Estimated by a model fitted to DFT

a tetragonal Pt2Si(112)/cubic RuAl(110) stack was studied in ML-predicted r2SCAN+rVV10, where its work of separation equals 3.65 J/m².
Fm-3m Rh2P(111) on Fm-3m LiF(100) was studied in ML-predicted r2SCAN+rVV10 (remark: this method failed a lab check: work of separation), where its work of separation equals 0.36 J/m².
Within ML-predicted r2SCAN+rVV10, I-42m V3S(110) on Pm-3m Cu3Au(110) is found to have a work of separation of 2.74 J/m².
Within ML-predicted r2SCAN+rVV10, a cubic MgPd(100)/cubic CoSi(111) stack is found to have a work of separation of 3.37 J/m².
a rhombohedral PdCoO2(01-12)/monoclinic As2Se3(010) stack was studied in ML-predicted r2SCAN+rVV10 (remark: this method failed a lab check: work of separation), where its work of separation equals 0.6 J/m².
a rhombohedral PdCoO2(0001)/rhombohedral Sb2Te3(0001) stack was studied in ML-predicted r2SCAN+rVV10 (remark: this method failed a lab check: work of separation), where its work of separation equals 2.38 J/m².
P63/mmc Cr2AlC(0001) on Pm-3m HoTl(110) was studied in ML-predicted r2SCAN+rVV10, where its work of separation equals 3.28 J/m².
Within ML-predicted r2SCAN+rVV10, Fd-3m HfMo2(100) on Fm-3m YSe(100) is found to have a work of separation of 2.07 J/m².
Within ML-predicted r2SCAN+rVV10, the YOF(0001)–Ce(001) interface (remark: this method failed a lab check: a work of adhesion's change between two substrates) is found to have a work of separation of 0.77 J/m².
a cubic PrH2(110)/tetragonal CaGeN2(001) stack was studied in ML-predicted r2SCAN+rVV10 (remark: this method failed a lab check: work of separation), where its work of separation equals 2.08 J/m².
Within ML-predicted r2SCAN+rVV10, a hexagonal Pt2Ge(11-21)/cubic ScAl3(111) stack is found to have a work of separation of 3.43 J/m².
Within ML-predicted r2SCAN+rVV10, Pnnm NiSb2(101) on Fd-3m ZrW2(111) is found to have a work of separation of 3.2 J/m².
Pm-3m Ti3AlN(100) on I4/mmm Gd2BiO2(001) was studied in ML-predicted r2SCAN+rVV10, where its work of separation equals 2.23 J/m².
an orthorhombic TiSi(001)/hexagonal ScB2(0001) stack was studied in ML-predicted r2SCAN+rVV10, where its work of separation equals 3.85 J/m².
Within ML-predicted r2SCAN+rVV10, an orthorhombic Ti2Se(010)/cubic Rh(111) stack is found to have a work of separation of 4.39 J/m².
Within ML-predicted r2SCAN+rVV10, a tetragonal TiAlN2(001) [rock salt (100)]/orthorhombic PdSe2(001) stack (remark: this method failed a lab check: work of separation) is found to have a work of separation of 1.68 J/m².
Within ML-predicted r2SCAN+rVV10, a cubic Rb2SnCl6(100)/cubic Ca2Ta2O7(100) stack is found to have a work of separation of 0.72 J/m².
P63/mmc Pt2B(0001) on Fm-3m KCl(100) was studied in ML-predicted r2SCAN+rVV10 (remark: this method failed a lab check: work of separation), where its work of separation equals 0.52 J/m².
Within ML-predicted r2SCAN+rVV10, a cubic K2Te(110)/orthorhombic PbZrO3(100) stack is found to have a work of separation of 0.65 J/m².
Within ML-predicted r2SCAN+rVV10, Fm-3m ScSe(100) on Fd-3m YRh2(100) is found to have a work of separation of 2.16 J/m².
Within ML-predicted r2SCAN+rVV10, P63/mmc SrIn2P2(0001) on Fm-3m SrF2(111) is found to have a work of separation of 0.36 J/m².
a cubic ScAuSn(100)/cubic LiI(100) stack was studied in ML-predicted r2SCAN+rVV10, where its work of separation equals 0.43 J/m².
Within ML-predicted r2SCAN+rVV10, a cubic Nb3Au(111)/hexagonal GaS(0001) stack (remark: this method failed a lab check: work of separation) is found to have a work of separation of 1 J/m².
Within ML-predicted r2SCAN+rVV10, a cubic Cu3Au(111)/hexagonal MgB2(10-10) stack is found to have a work of separation of 2.9 J/m².